Estimated by a model fitted to DFT

hexagonal Sc₂O₂S (0001)/loellingite FeAs₂ (001) by ML-r2SCAN+rVV10 → work of separation W_sep 0.8 J/m²
Pm-3m SrMg(100) on Im-3m Li(111) by ML-r2SCAN+rVV10 → work of separation W_sep 1.2 J/m²
rhombohedral NaTmS₂ (10-14)/tetragonal SnO (001) by ML-r2SCAN+rVV10 → work of separation W_sep 0.5 J/m²
cubic NdSe (100)/anti-ThCr2Si2-type Gd₂BiO₂ (001) by ML-r2SCAN+rVV10 → work of separation W_sep 1.8 J/m²
fcc Cu (111)/orthorhombic SiS₂ (100) by ML-r2SCAN+rVV10 (remark: this method failed a lab check: work of separation) → work of separation W_sep 0.4 J/m²
B1 ErAs (100)/hexagonal Sr (10-11) by ML-r2SCAN+rVV10 → work of separation W_sep 1.2 J/m²
Fm-3m RbH(100) on I-4 ZnIn2Se4(100) by ML-r2SCAN+rVV10 → work of separation W_sep 0.2 J/m²
cubic CuI (100)/orthorhombic KAuO₂ (010) by ML-r2SCAN+rVV10 → work of separation W_sep 0.3 J/m²
fcc Cu (110)/tetragonal CaO₂ (001) by ML-r2SCAN+rVV10 (remark: this method failed a lab check: work of separation) → work of separation W_sep 2.5 J/m²
orthorhombic IrGe (011)/trigonal Ti₂O (01-11) by ML-r2SCAN+rVV10 → work of separation W_sep 3.3 J/m²
orthorhombic BaZnOS (110)/tetragonal HgCdTe₂ (100) [zincblende (110)] by ML-r2SCAN+rVV10 → work of separation W_sep 0.9 J/m²
tetragonal MoO₂ (100)/NaCl-type KI (110) by ML-r2SCAN+rVV10 (remark: this method failed a lab check: work of separation) → work of separation W_sep 0.4 J/m²
tetragonal FePt (001)/face-centered cubic Pd (111) by ML-r2SCAN+rVV10 → work of separation W_sep 4.5 J/m²
cubic MgSe (100)/trigonal Se (10-10) by ML-r2SCAN+rVV10 → work of separation W_sep 0.3 J/m²
Im-3m Ta(100) on P63mc GaN(10-10) by ML-r2SCAN+rVV10 (remark: this method failed a lab check: work of separation) → work of separation W_sep 3.1 J/m²
SnSe (010) [Cmcm]/hexagonal CrSi₂ (10-10) by ML-r2SCAN+rVV10 → work of separation W_sep 1.6 J/m²
Pm-3m YPt3(100) on I4/mmm Pt2Si(112) by ML-r2SCAN+rVV10 → work of separation W_sep 3.4 J/m²
trigonal La₂O₂S (0001)/orthorhombic Rb₂PtS₂ (011) by ML-r2SCAN+rVV10 → work of separation W_sep 0.4 J/m²
hexagonal Zn (0001)/cubic Mo₃Ga (110) by ML-r2SCAN+rVV10 → work of separation W_sep 4 J/m²
Pt (111) in contact with ZrO₂ (111) (baddeleyite type) by ML-r2SCAN+rVV10 (remark: this method failed a lab check: a work of adhesion's change between two substrates) → work of separation W_sep 1.2 J/m²
I-42m Cu2ZnGeSe4(103) on C2/c SnNb2O6(100) by ML-r2SCAN+rVV10 → work of separation W_sep 0.4 J/m²
orthorhombic Cu₂SnTe₃ (101)/fcc Cu (111) by ML-r2SCAN+rVV10 → work of separation W_sep 1.5 J/m²
tetragonal NbPd₃ (001)/rhombohedral Ti₈C₅ (01-12) by ML-r2SCAN+rVV10 → work of separation W_sep 3.8 J/m²
Mg (0001) in contact with CrB-type NbB (010) by ML-r2SCAN+rVV10 (remark: this method has passed no lab check, and failed one on pairs that react) → work of separation W_sep 2.6 J/m²
tetragonal Hf₃Ge₂ (100)/tetragonal ZrSiSe (001) by ML-r2SCAN+rVV10 → work of separation W_sep 1.8 J/m²
orthorhombic AuSn₄ (010)/B1 ErAs (100) by ML-r2SCAN+rVV10 → work of separation W_sep 1 J/m²
orthorhombic SrSnO₃ (010)/cubic CsCl (100) by ML-r2SCAN+rVV10 → work of separation W_sep 0.7 J/m²
hexagonal Cd (0001)/tetragonal CuAl₂ (101) by ML-r2SCAN+rVV10 → work of separation W_sep 1.4 J/m²
hexagonal SrPd₅ (10-10)/orthorhombic perovskite NaMgF₃ (010) by ML-r2SCAN+rVV10 (remark: this method failed a lab check: work of separation) → work of separation W_sep 0.7 J/m²
P4/mmm MnIr(112) on Fm-3m Ir2P(111) by ML-r2SCAN+rVV10 → work of separation W_sep 4 J/m²
tetragonal CoPt (101)/tetragonal YPO₄ (100) by ML-r2SCAN+rVV10 (remark: this method failed a lab check: work of separation) → work of separation W_sep 0.6 J/m²
P-3m1 ZrTe2(0001) on P21/m TaSe3(10-2) by ML-r2SCAN+rVV10 → work of separation W_sep 0.2 J/m²